compound; method; remark; work of separation per unit area [J/m^2]
orthorhombic PtSi (100) on a cubic GaAs (100) substrate, coincidence cell 2; ML-r²SCAN+rVV10; this method failed a lab check; 2.05
P63/mmc Ti3Al(10-10) on I-42d CuAlS2(101); ML-r²SCAN+rVV10; this method failed a lab check; 2.32